Surrogate-model predictions

We ran ML-predicted HSE06 on Mg on Al's site next to interstitial Be in α-Al2O3 and found that its binding energy in the neutral charge state is 5.26 eV.
We ran surrogate HSE06 on a single Ca atom replacing Zn paired with substitutional Cl on the Te site at nearest-neighbour distance in ZnTe [F-43m] (remark: shallow levels aren't counted) and found that its ε(+1/-1) referenced to the valence band edge is 1.75 eV.
When a Sc_Hf substitution beside As replacing an O atom in monoclinic HfO2 [P21/c] is calculated with ML-estimated HSE06 (remark: shallow levels aren't counted), the transition level above valence band (+6/+4) is 1.11 eV.
We ran ML-predicted r2SCAN on B in interstitial configuration [-1] in ZrO2 [P42/nmc] (tetragonal) and found that its migration enthalpy is 1.58 eV.
When the -1 state of interstitial Bi in α-quartz SiO2 is calculated with ML-predicted r2SCAN, the migration barrier is 0.73 eV.
When germanium at a carbon site paired with platinum in place of one carbon atom in 4H-SiC [P63mc] is calculated with estimated HSE06, the defect-pair binding energy for Ge_C(+1) + Pt_C(+2) → Ge_C–Pt_C(+3) is 0.12 eV.
We ran ML-predicted HSE06 on a complex of Ca at a site normally held by Ga and a vacancy on the Ga sublattice at nearest-neighbour separation in monoclinic Ga2O3 and found that its pair binding energy at total charge +1 is 1.48 eV.
When the As interstitial [+1] in C (diamond-cubic) is calculated with surrogate HSE06, the migration barrier is 4.45 eV.
When La on Sc's site next to W on Sc's site in cubic Sc2O3 is calculated with ML-HSE06, the stabilization energy of the pair in La_Sc(0) + W_Sc(-2) → La_Sc–W_Sc(-2) is 0.46 eV.
When the Sr_Zr-C_i pair in ZrSiO4 [I41/amd] is calculated with ML-HSE06, the binding energy with the Fermi level at the valence band's top is 1.02 eV.
We ran estimated HSE06 on Mn replacing an Al atom beside In in place of one La atom in rhombohedral LaAlO3 (remark: shallow levels aren't counted) and found that its E_C − ε(+1/0) is 3.54 eV.
We ran ML-HSE06 on an extra F atom between lattice sites directly beside the Ag-on-Si substitution in silicon and found that its binding energy for E_F pinned at the valence band's top is 0.6 eV.
We ran ML-HSE06 on an extra Na atom between lattice sites and the S-on-N substitution side by side in wurtzite GaN [P63mc] and found that its binding energy with pair and constituents neutral is -0.42 eV.
We ran estimated HSE06 on Be substituting for W paired with substitutional Nb on the W sublattice in bulk 2H-WSe2 and found that its defect-pair binding energy for Be_W(-2) + Nb_W(-1) → Be_W–Nb_W(-3) is -0.86 eV.
We ran surrogate HSE06 on the Cd-on-Al substitution as a nearest neighbour of C occupying one N site in wurtzite AlN [P63mc] and found that its fixed-charge binding energy for C_N(-1) + Cd_Al(-1) → C_N–Cd_Al(-2) is -0.69 eV.
We ran ML-r2SCAN on the +1 state of Na interstitial in rhombohedral LiTaO3 and found that its long-range migration barrier is 1.75 eV.
When migration of interstitial H in NiSi [Pnma] (orthorhombic) is calculated with ML-r2SCAN, the migration barrier is 0.53 eV.
When interstitial F next to interstitial K in diamond-cubic Ge is calculated with ML-estimated HSE06, the complex binding energy with E_F at the conduction band's bottom is 0.58 eV.
We ran ML-estimated HSE06 hybrid DFT on Fe on Cd's site next to interstitial vanadium (V, which isn't a vacancy) in zinc-blende CdTe [F-43m] and found that its E_bind for (Fe_Cd-vanadium_i)^{+1} from Fe_Cd^{0} + vanadium_i^{+1} (energy released on pairing) is 0.37 eV.
When the interstitial Cu atom in the 0 charge state in bixbyite Y2O3 is calculated with ML-estimated HSE06, the hopping barrier for long-range diffusion is 0.74 eV.
When As substituting for O paired with interstitial Na in rutile TiO2 [P42/mnm] is calculated with surrogate HSE06, the defect-pair binding energy for As_O(+7) + Na_i(+1) → As_O–Na_i(+8) is -0.1 eV.
We ran estimated HSE06 on the first-neighbour pair formed by P occupying one Hf site and substitutional B on the Hf site in HfZrO4 [Pc] (an ordered alloy) and found that its association energy for B_Hf(-1) + P_Hf(+1) → B_Hf–P_Hf(0) is 0.98 eV.
We ran estimated HSE06 on a complex of Si at a site normally held by In and Sr substituting for Ga at nearest-neighbour separation in crystalline InGaZnO4, with Ga and Zn ordered in rows (remark: shallow levels aren't counted) and found that its energy of the +1/0 transition above the valence band top is 0.65 eV.
When a single La atom replacing Si immediately neighbouring Zr substituting for Si in Si2N2O [Cmc21] is calculated with ML-estimated HSE06 (remark: shallow levels aren't counted), the position of the -1/-2 level above the VBM is 6.13 eV.